Surrogate-model predictions

When the -1 state of H_i in ZnO (space group P63mc) (wurtzite) is calculated with ML-estimated r2SCAN, the migration energy is 1.03 eV.
When Y on the Hf site paired with a Hf vacancy, q = -5 in HfO2 (space group P21/c) (monoclinic) is calculated with surrogate r2SCAN, the migration enthalpy is 2.66 eV.
When Se_int^0 in LaAlO3 (space group R-3c) (rhombohedral) is calculated with ML-predicted r2SCAN, the migration enthalpy is 1.12 eV.
When interstitial Te in charge state +2 in C (space group Fd-3m) (diamond-cubic) is calculated with ML-estimated r2SCAN, the diffusion barrier is 6.03 eV.
We ran surrogate r2SCAN on the -1 state of interstitially diffusing Br in cuprite Cu2O and found that its kinetic barrier to long-range diffusion is 0.25 eV.
When interstitial strontium diffusion in ZnSe (space group F-43m) (zinc-blende, charge +2) is calculated with ML-HSE06, the migration barrier is 1.23 eV.
We ran estimated r2SCAN on Ru on the Si site paired with a Si vacancy in NiSi2 (space group Fm-3m) (fluorite-type) and found that its activation energy for migration is 2.17 eV.
When substitutional C on the O sublattice diffusing with a O vacancy [+2] in hafnon, HfSiO4 is calculated with ML-r2SCAN, the activation energy for migration is 2.27 eV.
We ran ML-r2SCAN on W(i) [+4] in AlAs (space group F-43m) (zinc-blende) and found that its energy barrier for diffusion (excluding formation) is 1.79 eV.
When Sr_int^+2 in SiC (4H) is calculated with surrogate r2SCAN, the migration barrier is 2.26 eV.
When the interstitial Cr atom carrying total charge +2 in zinc-blende ZnTe is calculated with estimated r2SCAN, the migration energy is 0.66 eV.
We ran ML-HSE06 on Nb migration by the interstitial mechanism in CaF2 (space group Fm-3m) (fluorite-type, charge +5) and found that its long-range migration barrier is 2.96 eV.
We ran ML-r2SCAN on vacancy-mediated Ba diffusion in Ga2O3 (space group C2/m) (β-phase, on Ga's site, paired with a vacancy of Ga, charge -4) and found that its kinetic barrier to long-range diffusion is 2.49 eV.
When N_P bound to a nearest-neighbour P vacancy in the +3 charge state in GaP (zinc-blende) is calculated with ML-estimated r2SCAN, the energy barrier for diffusion (excluding formation) is 2.3 eV.
We ran surrogate HSE06 on substitutional Fe on the Ti sublattice diffusing with a Ti vacancy with charge -3 in anatase TiO2 and found that its migration barrier is 2.39 eV.
We ran surrogate HSE06 on the 0 state of the Co interstitial in zinc-blende ZnS and found that its migration energy is 0.44 eV.